Approximate values: calculated results with some random noise added.

System: cubic C(110) grown on cubic TiPtGe(110); functional: approximate r2SCAN+rVV10 with HSE06 band edges; valence-band edge of C above that of TiPtGe: 0.13 eV.
In the approximate r2SCAN+rVV10 with HSE06 band edges description of tetragonal InGaP2(100) [zincblende (110)] grown on monoclinic AlGa3N4(010) [wurtzite (11-20)], the valence-band edge of InGaP2 above that of AlGa3N4 is about 1.5 eV.
Property: valence-band edge of Mg2Si above that of AgInTe2; system: Fm-3m Mg2Si(110) on I-42d AgInTe2(110); approximate r2SCAN+rVV10 with HSE06 band edges value: about 0.45 eV.
We report the approximate r2SCAN+rVV10 with HSE06 band edges valence-band edge of InSe above that of Rb2HgO2 for P-6m2 InSe(0001) on I4/mmm Rb2HgO2(001) as -0.7 eV.
Evaluating the valence-band edge of SiO2 above that of KBiS2 for SiO2(100) [I-42d] grown on β-KBiS2(10-14) with approximate r2SCAN+rVV10 with HSE06 band edges gives about -3.7 eV.
